Estimates, from a fitted model

# ML-estimated fundamental band gap [eV]; ML-estimated thermal conductivity [W/(cm K)]; ML-estimated optical dielectric constant; ML-estimated mean atomic volume [Å³]; ML-estimated melting point T_m [K]
Ba0.15Sr0.85F2 | 10.46, 0.0368, 2.07, 16.73, 1587
S3SiTl2 | 2.38, 0.0057, 6.3, 26.2, 814
Al2As4Ca3 | 1.59, 0.0258, 8.5, 24.1, 1655
Cs2DyNa3S4 | 3.39, 0.0089, 3.70, 28.5, 1301
CrS3 | 1.09, 0.052, 9.8, 17.48, 1117
Cu1.5Ni0.5O | 2.15, 0.0374, 7.1, 11.95, 1368
AlCaN3Sr2 | 2.45, 0.0193, 5.0, 16.73, 1573
LiSbSe4Zn (I-4) | 1.75, 0.0154, 6.6, 25.7, 912
As2InKSe6 | 1.77, 0.0067, 7.1, 28.0, 770
Al0.44Y0.56N | 3.33, 0.052, 5.6, 13.10, 2094
B2Eu2S5 | 1.98, 0.0216, 5.5, 20.8, 1278
Ga0.37In0.53Al0.1P | 2.01, 0.082, 8.9, 22.9, 1319
BeSe4SnSr | 2.11, 0.0100, 5.8, 26.5, 1249
Pt3S4Tl2 | 1.42, 0.0247, 9.8, 22.0, 1092
Cl18Rb6SeTe2 | 2.50, 0.0054, 3.66, 29.1, 850
ZnAl2O1.73Se2.27 | 3.71, 0.0275, 4.39, 19.33, 1560
KSrF3 | 10.26, 0.0316, 1.92, 18.83, 1372
Ag2ZnSn0.06Ge0.94S4 | 2.46, 0.0075, 5.9, 21.5, 1179
CuAl3As2Se2 | 2.14, 0.051, 7.0, 22.0, 1582
AuIn3Te5 | 0.68, 0.0088, 10.2, 33.1, 987
Pt0.94Sb0.06O2 | 1.48, 0.260, 9.8, 11.20, 1444
Bi13Na9Se24 | 0.62, 0.0076, 12.7, 27.3, 1035
Fe0.75Ge0.25Sb4Te7 | 0.31, 0.0088, 39.8, 30.3, 821
Ru0.997S0.003O2 | 0.59, 0.333, 16.9, 10.41, 1734
Ga0.2In0.8Ag1.75Sb5.75Se11 | 0.99, 0.0054, 13.9, 26.3, 804
Hg3In9Lu2S15Sb3 | 1.69, 0.0092, 7.8, 24.9, 1147
Cu5V1.8P0.2O10 | 2.04, 0.0237, 5.0, 11.66, 1244
Na2Sn2Se5 | 1.99, 0.0083, 6.0, 27.8, 798
Ge0.01Si0.99 | 1.11, 0.64, 11.7, 20.1, 1599
Ag2EuSe4Sn (P3_121) | 1.56, 0.0053, 8.3, 26.4, 1099
BrHoO | 5.61, 0.0344, 3.99, 19.86, 1703
MgNa2Se6Sn2 | 2.17, 0.0091, 5.3, 28.4, 861